Estimated by a model fitted to DFT

compound, case, theory, remark, (+/-) charge transition level above the VBM [eV]
aluminum nitride, phosphorus dopant on an aluminum site adjacent to a silicon dopant on an aluminum site, surrogate DFT-HSE06, shallow levels aren't counted, 4.46